These calculated values have been blurred a little, so none is exact

| Crystal | Symmetry | Case | Method | Remark | Result |
|---|---|---|---|---|---|
| polar orthorhombic HfO2 | Pca2_1, orthorhombic | nearest-neighbor Sr_Hf–Ta_Hf pair | approximate HSE | - | binding energy E_b (> 0 is attractive) for neutral pair from neutral constituents 3.86 eV |
| InGaZnO4 | P2/m, monoclinic | nearest-neighbor Si_Ga–Si_Ga pair, modeled as an ordered alloy | approximate HSE | - | binding energy E_b (> 0 is attractive) for Fermi level at the conduction band minimum -0.23 eV |
| β-Si3N4 | - | nearest-neighbor Ge_Si–Si_N pair | approximate HSE | Ge_Si–Si_N can rearrange into a lower defect | binding energy E_b (> 0 is attractive) for Ge_Si^{×} + Si_N′ → (Ge_Si-Si_N)′ 2.58 eV |
| zinc-blende GaAs | F-43m | Ga on As's site next to In on Ga's site | approximate HSE | - | binding energy E_b (> 0 is attractive) for Ga_As′′ + In_Ga^{×} → (Ga_As-In_Ga)′′ 0.14 eV |
| rutile SnO2 | P42/mnm | Al on Sn's site next to Ga on Sn's site | approximate HSE | - | binding energy E_b (> 0 is attractive) for Al_Sn^{×} + Ga_Sn′ → (Al_Sn-Ga_Sn)′ 0.64 eV |
| alpha-Al2O3 | R-3c, rhombohedral | nearest-neighbor Ca_Al–Hf_Al pair | approximate HSE | - | binding energy E_b (> 0 is attractive) for Ca_Al′ + Hf_Al^{•} → (Ca_Al-Hf_Al)^{×} 0.69 eV |
| zircon-type ZrSiO4 | - | nearest-neighbor Al_Si–Al_Si pair | approximate HSE | - | binding energy E_b (> 0 is attractive) for Al_Si^{×} + Al_Si^{×} → (Al_Si-Al_Si)^{×} 0.54 eV |
| monoclinic Ga2O3 | - | nearest-neighbor F_O–V_O pair | approximate HSE | - | binding energy E_b (> 0 is attractive) for neutral pair from neutral constituents 0.39 eV |